{"compound": "ordered Cd0.75Zn0.25Se", "space_group": "P-43m", "system": "Cd(Zn), in the growth limit that most favours this defect", "method": "ML-r²SCAN+rVV10 with HSE06 band edges", "remark": "further charges may be stable", "formation energy for E_F in the middle of the band gap [eV]": -0.05}
{"compound": "LiPaUO6", "space_group": "P321", "system": "U(i), in the growth limit that most favours this defect", "method": "ML-r²SCAN with HSE06 band edges", "remark": "further charges may be stable", "formation energy for E_F in the middle of the band gap [eV]": 0.73}
{"compound": "Hf5Al4In6O25", "space_group": "Cmcm", "system": "O vacancy, in the growth that favours it most", "method": "ML-r²SCAN with HSE06 band edges", "remark": "further charges may be stable", "formation energy for E_F in the middle of the band gap [eV]": 0.67}
{"compound": "cadmium orthovanadate (Cd3V2O8)", "space_group": "R-3m", "system": "v(Cd), in the growth limit that most favours this defect", "method": "ML-r²SCAN with HSE06 band edges", "remark": "further charges may be stable", "formation energy for E_F in the middle of the band gap [eV]": 1.64}
{"compound": "SrMg2Bi2", "space_group": "P-3m1", "system": "B(Sr), in the growth limit that most favours this defect", "method": "ML-r²SCAN+rVV10 with HSE06 band edges", "remark": "further charges may be stable", "formation energy for E_F in the middle of the band gap [eV]": 2.98}
{"compound": "SiSbAs", "space_group": "Pbam", "system": "H(i)", "method": "an ML model of the study of a defect (r²SCAN+rVV10, against HSE06's band edges)", "remark": "further charges may be stable", "defect formation energy at mid-gap under the most favorable growth conditions [eV]": 1.57}
{"compound": "Sc3IrO6", "space_group": "R-3", "system": "Mg(i)", "method": "an ML model of the study of a defect (r²SCAN, against HSE06's band edges)", "remark": "further charges may be stable", "defect formation energy at mid-gap under the most favorable growth conditions [eV]": 4.39}
{"compound": "ordered CdTe0.25Se0.75", "space_group": "Pmm2", "system": "S(Te)", "method": "an ML model of the study of a defect (r²SCAN+rVV10, against HSE06's band edges, with one trapped carrier's self-interaction removed)", "remark": "further charges may be stable", "defect formation energy at mid-gap under the most favorable growth conditions [eV]": 0.01}
{"compound": "Be2TeO", "space_group": "I-42d", "system": "V(Te), in the growth limit that most favours this defect", "method": "ML-r²SCAN+rVV10 with HSE06 band edges", "remark": "further charges may be stable", "formation energy for E_F in the middle of the band gap [eV]": 3.19}
{"compound": "Ba4Pu3ScCu4Se12", "space_group": "Cmcm", "system": "Cu vacancy, in the growth that favours it most", "method": "ML-r²SCAN with HSE06 band edges", "remark": "further charges may be stable", "formation energy for E_F in the middle of the band gap [eV]": -0.10}
{"compound": "SrAgCrS3", "space_group": "P2_1/m", "system": "Cr(Sr), in the growth limit that most favours this defect", "method": "ML-r²SCAN+rVV10 with HSE06 band edges", "remark": "further charges may be stable", "formation energy for E_F in the middle of the band gap [eV]": 1.58}
{"compound": "Sr2Ag3RuO6", "space_group": "C2/m", "system": "H(i)", "method": "an ML model of the study of a defect (r²SCAN, against HSE06's band edges)", "remark": "further charges may be stable", "defect formation energy at mid-gap under the most favorable growth conditions [eV]": 0.74}
{"compound": "Ga3AlN4", "space_group": "Pm", "system": "Si on Al's site", "method": "an ML model of the study of a defect (r²SCAN, against HSE06's band edges, with one trapped carrier's self-interaction removed)", "remark": "further charges may be stable", "defect formation energy at mid-gap under the most favorable growth conditions [eV]": -0.42}
{"compound": "ordered CuInSe0.5S1.5", "space_group": "C2", "system": "Br(Se), in the growth limit that most favours this defect", "method": "ML-r²SCAN with HSE06 band edges", "remark": "further charges may be stable", "formation energy for E_F in the middle of the band gap [eV]": 0.41}
{"compound": "wurtzite-kesterite Ag2ZnSiS4", "system": "Al(Zn), in the growth limit that most favours this defect", "method": "ML-r²SCAN with HSE06 band edges", "remark": "further charges may be stable", "formation energy for E_F in the middle of the band gap [eV]": 0.47}
{"compound": "mercury sulfide (HgS)", "space_group": "P3_221", "system": "Sr(i)", "method": "an ML model of the study of a defect (r²SCAN+rVV10, against HSE06's band edges)", "remark": "further charges may be stable", "defect formation energy at mid-gap under the most favorable growth conditions [eV]": 2.16}